# Predictions of a model fitted to DFT for possibly hypothetical materials (not simulated directly)

1. CuAu(101)/barium tungstate (001) interface: ML-r²SCAN+rVV10 with HSE06 band edges n-type Schottky barrier 2.4 eV
2. hafnium(0001)/zinc metatitanate (10−14) interface: ML-r²SCAN+rVV10 with HSE06 band edges n-type Schottky barrier 0.8 eV
3. CuZn(110)/ZrO2-terminated barium zirconate (001) interface: ML-r²SCAN+rVV10 with HSE06 band edges n-type Schottky barrier 1.8 eV
4. Pd(001) on Al-ended LiAlO2(101) (γ-LiAlO2 structure): ML-r²SCAN+rVV10 with HSE06 band edges n-type Schottky barrier 3.7 eV